Calculated results with some random noise added

crystal; symmetry; case; theory; result
Al2O3; C2/m, #12; Mn interstitial migration, θ-phase, net charge 0, unpaired electrons: 3; approximate hybrid DFT (HSE06); E_m along [0 1 0] 0.27 eV
BN; P6_3/mmc, #194; Pd interstitial migration, hexagonal, net charge 0; approximate DFT (r2SCAN); ΔE_m for migration in the (0 0 1) plane 0.39 eV